Approximate values from a learned model for known or invented materials

film of tetragonal pentaniobium trisilicide (110) on tetragonal tin dioxide (100)
functional: ML-r2SCAN+rVV10
shortest distance across: 1.9 Å

Cmcm Sr3Sn2O7(100) on Pnma SrCaGe(101)
functional: ML-r2SCAN+rVV10
shortest distance across: 2.3 Å

film of CrB-type nickel monoboride (010) on A15 Nb3Te (111)
functional: ML-r2SCAN+rVV10
shortest distance across: 2.3 Å

film of cubic sodium chloride (100) on rhombohedral antimony triiodide (01-12)
functional: ML-r2SCAN+rVV10
shortest distance across: 3.3 Å

film of cubic scandium trialuminide (110) on tetragonal zinc cyanamide (110)
functional: ML-r2SCAN+rVV10
shortest distance across: 2.1 Å

P63/mmc YSF(10-10) on I4/mcm W2B(001)
functional: ML-r2SCAN+rVV10
shortest distance across: 2.2 Å

film of orthorhombic zirconium monosilicide (001) on 1T'-MoTe2 (001)
functional: ML-r2SCAN+rVV10
shortest distance across: 2.8 Å

film of tetragonal lead chlorofluoride (001) on trigonal calcium magnesium nitride (0001)
functional: ML-r2SCAN+rVV10
shortest distance across: 2.6 Å

film of tetragonal Ta2Ni (211) on tetragonal AgIn5Se8 (001)
functional: ML-r2SCAN+rVV10
shortest distance across: 2.4 Å

film of tetragonal titanium aluminide (101) on cubic zirconium carbide (100)
functional: ML-r2SCAN+rVV10
shortest distance across: 2.1 Å

F-43m CdTe(111)B on Pn-3m SiC2N4(100)
functional: ML-r2SCAN+rVV10
shortest distance across: 2.1 Å

film of tetragonal Cu2CdSiTe4 (001) on cubic germanium (110)
functional: ML-r2SCAN+rVV10
shortest distance across: 2.4 Å